Rough figures, taken from calculations and perturbed at random

Compound  Symmetry  Case  Method  Remark  Result
4H-SiC  P6₃mc, No. 186  complex of an As dopant on a Si site and a vacant Si site  approximate HSE06  As_Si–v_Si(0) can rearrange into a lower defect; As_Si–v_Si can rearrange into a lower defect  (0/−) CTL above the VBM 2.35 eV
α-quartz SiO₂  -  complex of a C dopant on a Si site and a Li interstitial defect  approximate HSE06  C_Si–Li_i can rearrange into a lower defect  (0/−) CTL above the VBM 5.92 eV
ordered Hf₀.₅Zr₀.₅O₂  Pc, No. 7  W dopant on a Hf site, modeled as an ordered alloy  approximate HSE06  -  (+/0) CTL above the VBM 3.48 eV
monoclinic HfO₂  P2₁/c, No. 14  Al dopant on a Hf site  approximate HSE06  the host may rearrange around Al_Hf(+1)  (+/0) CTL above the VBM 0.87 eV
zinc-blende GaP  F4̄3m, No. 216  complex of a N dopant on a P site and a Si dopant on a Ga site  approximate HSE06  -  (+/0) CTL above the VBM 2.04 eV
CaF₂  Fm3̄m, No. 225  complex of a Na dopant on a Ca site and a vacant Ca site  approximate HSE06  the host may rearrange around Na_Ca–v_Ca(0); the host may rearrange around Na_Ca–v_Ca(-1)  (0/−) CTL above the VBM 1.37 eV
rutile SnO₂  -  complex of a Zn dopant on a Sn site and a Zn dopant on a Sn site  approximate HSE06  the host may rearrange around Zn_Sn–Zn_Sn(+2); the host may rearrange around Zn_Sn–Zn_Sn(0)  (2+/0) CTL above the VBM -0.03 eV
α-Al₂O₃  R3̄c, No. 167  complex of a C dopant on an O site and a F dopant on an O site  approximate HSE06  C_O–F_O(-1) has rearranged away from the named sites  (0/−) CTL above the VBM 4.72 eV